Surrogate-model predictions for materials that may not exist (not calculations)

Q: What does ML-r2SCAN give for Be2BaP2 [I4/mmm, no. 139]?
A: The hole effective mass along the c axis is 0.89 m_0.

Task: estimate the ML-r2SCAN result for Rb3CaMg2F9 [P-3m1].
Answer: hole effective mass along the c axis 7.9 m_0